Provenance: each value below was estimated by a machine-learned model emulating the named method, and none was calculated or measured. Some random noise has been added.

Here the dopant segregation energy (best interface site relative to the semiconductor interior, negative if the interface is preferred) for an interstitial Mo atom sitting between the PdGe film and the Si(001) surface (remark: an idealized interface) is given by ML-predicted r2SCAN as -1.86 eV.
The interface segregation energy that ML-predicted r2SCAN assigns to Mo at an interstitial site located at the Si(111)/V3Sn boundary (remark: an idealized interface) is -2.2 eV.
This section concerns the Pt interstitial at the plane of contact between Fe3Si and SiGe(110) (remark: an idealized interface), whose solute segregation energy (energy with the dopant at its preferred interface site less that with it in the semiconductor) in ML-predicted r2SCAN is -2.4 eV.
The segregation energy (best interface site versus semiconductor bulk, negative values favour pile-up) for the Hf2Ga3/Ge(111) interface with substitutional Se (remark: an idealized interface), according to ML-predicted r2SCAN, is -2.69 eV.
Turning to an interface between Pd2Si (Fe2P type) and SiGe(110) containing the N_i defect (remark: an idealized interface), the ML-predicted r2SCAN energy of segregation (dopant at the optimal interface site minus dopant in the semiconductor) amounts to -1.3 eV.
In the case of one Ni atom in an interstitial position at the interface that SiGe(001) forms with V2Ga5 (relaxed from COD 9008112) (remark: an idealized interface), the interfacial segregation energy (energy at the preferred interface site, taking the semiconductor interior as zero) from ML-predicted r2SCAN is about -1.27 eV.
If ML-predicted r2SCAN is used for substitutional Bi on the Ge site at the plane of contact between Yb and Ge(111) (remark: an idealized interface), the resulting interfacial dopant segregation energy is -1.9 eV.
ML-predicted r2SCAN predicts the interface segregation energy for an extra Ru atom between lattice sites at the boundary between Si(001) and a film of V2B3 (relaxed from COD 1510956) (remark: an idealized interface) to be -2.90 eV.
Question: For an interstitial Cr atom located at the Si(111)/Rh boundary (remark: an idealized interface), what is the segregation energy (dopant energy at the best interface site minus that inside the semiconductor) in ML-predicted r2SCAN? Answer: about -1.47 eV.
If you need the interface segregation energy (referenced to the dopant inside the semiconductor, negative if the best interface site attracts it) for the Zn interstitial at the V5Si3 (relaxed from COD 1539602)/Ge(001) interface (remark: an idealized interface), ML-predicted r2SCAN gives about -2.17 eV.
The table lists the ML-predicted r2SCAN dopant segregation energy for Se on the Ge sublattice at the boundary between Ge(001) and a film of Ga (remark: an idealized interface) as -2.5 eV.
Checked the ML-predicted r2SCAN segregation energy for a single Mn interstitial at the interface of SiGe(001) with an overlayer of ScSi (remark: an idealized interface) and got about -3.0 eV.
